Learned estimates of DFT results for possibly hypothetical materials (not calculations).

Calculations on BaCoSeS (space group Pba2, No. 32) with ML-r2SCAN+rVV10 (remark: without LO-TO splitting) yield a highest Γ-point phonon frequency of 335 1/cm. Calculations on K3WN3 (space group P321, No. 150) with ML-r2SCAN meta-GGA yield a hole effective mass of 5.4 m_0. With ML-r2SCAN meta-GGA, we obtain for Ni2InSe (space group P-6m2, No. 187) an E_f of -0.28 eV per atom. With ML-r2SCAN+rVV10 with HSE06 band edges, we obtain for the MgAl2O4(111)/GaGeTe(0001) interface a valence band offset ΔE_v (positive if lower in the substrate) of -1.27 eV. With ML-r2SCAN meta-GGA, we obtain for Al21Fe8Co8Mo7 (010) (space group Pmn21, No. 31) a work function φ of 4.53 eV. Calculations on a film of NiSb(0001) on MgF2(101) with ML-r2SCAN+rVV10 (remark: this method failed a lab check) yield an ideal work of separation of 0.65 J m-2. Calculations on Li3SmAs2 (space group P-3m1) with ML-r2SCAN meta-GGA yield a shear modulus of elasticity of 48.5 GPa. With ML-HSE06 hybrid DFT, we obtain for AsSbO4 (space group Pnma, No. 62) an ε_∞ of 3.67. With ML-r2SCAN+rVV10, we obtain for Sr8Rh3Ag (space group R-3m, No. 166) a shear modulus of elasticity of 10.5 GPa. With ML-r2SCAN+rVV10 with HSE06 band edges, we obtain for the tetragonal HfO2(001)/PbBrF(001) interface a valence band offset ΔE_v (positive if lower in the substrate) of -1.25 eV. Calculations on amorphous Ge33Te32Se35 with ML-r2SCAN meta-GGA (remark: a learned potential made the glass) yield a static relative permittivity of 15.4. Calculations on Sc8CN3S4 (space group R-3m, No. 166) with ML-r2SCAN meta-GGA yield an estimated VBM–CBM gap of 0.00 eV.